# Neural-network predictions for materials that may not exist

ML-r2SCAN shifted to the HSE06 gap run on ordered Cs₁.₅K₀.₅ZnSn (space group Pm) finished: onset of direct absorption at 10 per μm = 1.63 eV
ML-r2SCAN shifted to the HSE06 gap run on PdTiO4 (space group I41md) finished: onset of direct absorption at 10 per μm = 2.85 eV
ML-r2SCAN+U shifted to the HSE06 gap run on Zr₂Ni₅CO₁₁ (space group P-1) finished: onset of direct absorption at 10 per μm = 4.40 eV
ML-r2SCAN+rVV10 shifted to the HSE06 gap run on Cs₂KYCl₆ (space group Fm-3m) finished: onset of direct absorption at 10 per μm = 6.97 eV
ML-r2SCAN+rVV10 shifted to the HSE06 gap run on Na3Y3HfSe8 (space group R-3m) finished: onset of direct absorption at 10 per μm = 3.19 eV
ML-r2SCAN shifted to the HSE06 gap run on Al₆Sn₃Te₁₃Se₃ (space group P2₁3) finished: onset of direct absorption at 10 per μm = 2.13 eV
ML-r2SCAN+rVV10 shifted to the HSE06 gap run on HgKSeI (space group P3m1) finished: onset of direct absorption at 10 per μm = 2.86 eV
ML-r2SCAN shifted to the HSE06 gap run on CrBiS₃ (space group R-3) finished: onset of direct absorption at 10 per μm = 2.10 eV
ML-r2SCAN+rVV10 shifted to the HSE06 gap run on Ba₂SbI (space group R-3m) finished: onset of direct absorption at 10 per μm = 2.04 eV
ML-r2SCAN+U shifted to the HSE06 gap run on Cr₂Pt₂O₇ (space group C2/m) finished: onset of direct absorption at 10 per μm = 2.96 eV
ML-r2SCAN shifted to the HSE06 gap run on Sr₄Mg₃MnP₄O₂ (space group I4/mmm) finished: onset of direct absorption at 10 per μm = 2.76 eV
ML-r2SCAN+rVV10 shifted to the HSE06 gap run on P₆H₄S₃N₃ (space group P6₃22) finished: onset of direct absorption at 10 per μm = 3.41 eV
ML-r2SCAN shifted to the HSE06 gap run on Be12SiGeO16 (space group Cm) finished: onset of direct absorption at 10 per μm = 8.44 eV
ML-r2SCAN+rVV10 shifted to the HSE06 gap run on CaAgScTe₃ (space group Cmcm) finished: onset of direct absorption at 10 per μm = 2.13 eV
ML-r2SCAN+rVV10 shifted to the HSE06 gap run on BaGd₂Sn₂S₈ (space group Cc) finished: onset of direct absorption at 10 per μm = 3.45 eV
ML-r2SCAN+U shifted to the HSE06 gap run on NaDyCdMoO₆ (space group P2₁) finished: onset of direct absorption at 10 per μm = 4.27 eV
ML-r2SCAN+rVV10 shifted to the HSE06 gap run on C₁₀H₁₀Cl₂O₃ (space group P2₁) finished: onset of direct absorption at 10 per μm = 4.88 eV
ML-r2SCAN shifted to the HSE06 gap run on Ba₄Tc₃O₁₀ (space group I4/mmm) finished: onset of direct absorption at 10 per μm = 3.14 eV
ML-r2SCAN+rVV10 shifted to the HSE06 gap run on C₁₆H₁₈CdN₁₂O₂S₂ (space group P-1) finished: onset of direct absorption at 10 per μm = 4.80 eV
ML-r2SCAN+U shifted to the HSE06 gap run on Ni2ZrF8 (space group P-1) finished: onset of direct absorption at 10 per μm = 6.85 eV
ML-r2SCAN+rVV10 shifted to the HSE06 gap run on K₂AgBiCl₆ (space group P2₁/c) finished: onset of direct absorption at 10 per μm = 4.00 eV
ML-r2SCAN+U shifted to the HSE06 gap run on GaCrCl2F (space group P4/mmm) finished: onset of direct absorption at 10 per μm = 3.45 eV
ML-r2SCAN+rVV10 shifted to the HSE06 gap run on C₄H₈F₃SrO (space group Cc) finished: onset of direct absorption at 10 per μm = 8.16 eV
ML-r2SCAN+rVV10 shifted to the HSE06 gap run on tin(II) selenide (space group R3m) finished: onset of direct absorption at 10 per μm = 1.07 eV